Estimated by a model fitted to DFT

1. HfO2 (space group Pca21), I on O's site next to Mg on Hf's site: surrogate HSE06 hybrid DFT (remark: shallow levels aren't counted) transition level ε(4+/3+) measured down from the CBM 5.71 eV